Machine-learning estimates, not calculations

Ti(0001)–Si2N2O(110) interface | ML-estimated r²SCAN+rVV10 (remark: this method failed its lab check) | ideal work of separation: 3.1 J/m²
Na(110) grown on SrHfO3(010) | ML-estimated r²SCAN+rVV10 (remark: this method failed a lab check: work of separation) | ideal work of separation: 0.8 J/m²